Machine-learning estimates, not calculations

[ML-r2SCAN+rVV10] monoclinic Pd₇Se₂(001)/cubic ScB₁₂(110): work of separation = 3.13 J/m^2
[ML-r2SCAN+rVV10] Ir(111) on SrVO3(110) (cubic perovskite structure) (remark: this method has passed no lab check, and failed one on pairs that react): work of separation = 1.33 J/m^2